Estimates, from a fitted model

# ML-estimated static dielectric constant; ML-estimated fundamental band gap [eV]; ML-estimated mean atomic volume [Å³]; ML-estimated total thermal conductivity [W/(cm K)]; ML-estimated incompressibility [GPa]
Ca<sub>3</sub>CuO<sub>4</sub> | 12.8 1.77 12.79 0.056 115
AlCu0.85Ag0.15S2 | 7.6 3.37 18.81 0.020 93
Sr3CoNb3O12 | 23.2 2.52 13.10 0.016 130
K<sub>2</sub>Ba<sub>3</sub>P<sub>4</sub>O<sub>14</sub> | 8.0 6.56 16.02 0.015 45.2
Ba<sub>3</sub>Hg<sub>2</sub>O<sub>5</sub> | 10.9 3.20 21.5 0.018 54
Sr<sub>3</sub>BaO<sub>4</sub> | 20.4 4.82 18.04 0.027 87
Mg<sub>14</sub>Ge<sub>5</sub>S<sub>24</sub> | 9.4 3.34 20.3 0.023 56
RbTaN2 | 14.1 2.56 19.46 0.050 68
EuTaO4 | 18.4 4.40 12.57 0.045 170
Cd<sub>0.43</sub>Ba<sub>0.57</sub>MnO<sub>3</sub> | 18.4 1.75 12.59 0.021 123
Ca2CoSbO6 | 14.9 1.93 11.33 0.033 167
TaTiBiO<sub>6</sub> | 106 3.18 12.86 0.016 127
Gd5In2ClO10 | 14.3 4.31 15.20 0.026 128
Ba<sub>2</sub>H<sub>5</sub>C<sub>6</sub>N<sub>5</sub> | 6.6 3.85 12.81 0.025 26.3
GaPdTe<sub>3</sub> | 16.1 0.82 28.1 0.024 31.5
CsYbSe2O8 | 8.2 3.45 16.62 0.023 35.6